Approximate values: calculated results with some random noise added.

Evaluating the valence-band offset (film minus the substrate) for Pnma LaYO3(110) on F-43m AlP(110) with approximate r2SCAN+rVV10 with HSE06 band edges gives -0.89 eV.
Note on the Sr₃P₄(110) [Fdd2]/CrN(100) [Fm-3m] interface: valence-band offset (film minus the substrate) with approximate r2SCAN+rVV10 with HSE06 band edges is about -0.33 eV.
The value we adopt for the approximate r2SCAN+rVV10 with HSE06 band edges valence-band offset (film minus the substrate) of the CaTiO₃(100) [Pnma]/BiAlO₃(11-20) [R3c] interface is -0.81 eV.
When the YOF(0001) [R-3m]/ZrS₃(001) [P2₁/m] interface is treated with approximate r2SCAN+rVV10 with HSE06 band edges, the valence-band offset (film minus the substrate) is -0.99 eV.
Result for the MgWO₄(11-1) [P2/c]/AgInTe₂(001) [I-42d] interface, approximate r2SCAN+rVV10 with HSE06 band edges level, valence-band offset (film minus the substrate): -2.56 eV.
If approximate r2SCAN+rVV10 with HSE06 band edges is used for Pnma SrY2O4(001) on Pm-3m Ca3BiN(110), the resulting valence-band offset (film minus the substrate) is about -4.46 eV.
Turning to F-43m AlAs(110) on Pnma SrHfO3(001), the approximate r2SCAN+rVV10 with HSE06 band edges valence-band offset (film minus the substrate) amounts to 3.62 eV.
Evaluating the valence-band offset (film minus the substrate) for the As₂Te₃(201) [C2/m]/Ca₂ZnN₂(001) [I4/mmm] interface with approximate r2SCAN+rVV10 with HSE06 band edges gives -0.4 eV.
In the approximate r2SCAN+rVV10 with HSE06 band edges description of Immm Sr2PdO3(001) on F-43m BP(110), the valence-band offset (film minus the substrate) is about -0.09 eV.
When Fd-3m Lu2Sn2O7(110) on Cc Cu2GeS3(010) is treated with approximate r2SCAN+rVV10 with HSE06 band edges, the valence-band offset (film minus the substrate) is about -2.19 eV.
For a system consisting of Pna21 CdP2(100) on R-3m Ba3P2O8(01-15), the approximate r2SCAN+rVV10 with HSE06 band edges valence-band offset (film minus the substrate) is about 3.25 eV.
